These calculated values have been blurred a little, so none is exact.

What does approximate HSE06 hybrid DFT give for the binding energy (positive if they attract) (between neutral defects) of a beryllium–tin defect pair (Be_Ga–Sn_Ga) in cubic gallium arsenide? 1.29 eV.
Based on approximate HSE06 hybrid DFT, the binding energy (positive if they attract) (between neutral defects) for a boron–gallium defect pair (B_Si–Ga_Si) in quartz (silica) (No. 154) (remark: the host may rearrange around B_Si–Ga_Si(0)) is estimated at about 1.17 eV.
Result for an indium–sodium defect pair (In_Sn–Na_Sn) in α-tin monoxide, approximate HSE06 hybrid DFT level, binding energy (positive if they attract) (between neutral defects): about 0.39 eV.
The value we adopt for the approximate HSE06 hybrid DFT binding energy (positive if they attract) (between neutral defects) of a hafnium–tungsten defect pair (Hf_In–W_In) in cubic indium oxide is about -0.31 eV.
This section concerns a tin–vacancy defect pair (Sn_Zn–V_Zn) in wurtzite zinc oxide (No. 186), whose binding energy (positive if they attract) (between neutral defects) in approximate HSE06 hybrid DFT is 4.92 eV.
As for a gallium–yttrium defect pair (Ga_Al–Y_Al) in 2H-aluminum nitride, the binding energy (positive if they attract) (between neutral defects) with approximate HSE06 hybrid DFT comes out at -0.43 eV.
For reference, the approximate HSE06 hybrid DFT binding energy (positive if they attract) (between neutral defects) for a gallium–scandium defect pair (Ga_Al–Sc_Al) in wurtzite aluminum nitride (No. 186) is about -0.19 eV.
Density functional theory with approximate HSE06 hybrid DFT puts the binding energy (positive if they attract) (between neutral defects) for a silicon–vacancy defect pair (Si_Zn–V_Zn) in wurtzite zinc oxide at about 5.20 eV.
We consider a sulfur–oxygen defect pair (S_O–O_i) in baddeleyite-type hafnium oxide (remark: S_O–O_i(0) has rearranged away from the named sites), for which the approximate HSE06 hybrid DFT binding energy (positive if they attract) (between neutral defects) is 1.28 eV.
The approximate HSE06 hybrid DFT result for the binding energy (positive if they attract) (between neutral defects) of a gallium–phosphorus defect pair (Ga_Si–P_Si) in α-quartz silica is 6.5 eV.
In this work, the binding energy (positive if they attract) (between neutral defects) for a germanium–hydrogen defect pair (Ge_In–H_i) in cubic indium oxide at the approximate HSE06 hybrid DFT level is -0.16 eV.
